Estimates for ideal, clean interfaces

Within ML-r²SCAN+rVV10, V3B4(001) on top of AgAlTe2(110) (remark: this method failed a lab check: work of separation) is found to have an ideal work of separation of 2.26 J/m^2.
Within ML-r²SCAN+rVV10, MgO2H2(0001) on top of Li3P(0001) is found to have an ideal work of separation of 0.59 J/m^2.